Rough figures, taken from calculations and perturbed at random

* monoclinic ZrO2, Au(i) with charge +3: approximate r2SCAN migration barrier (within the (1 0 0) plane) 3.48 eV
* 4H-SiC, nearest-neighbor pair of an O_i interstitial and a Sc_Si substitution: approximate HSE06 transition level below conduction band (-1/-3) -0.13 eV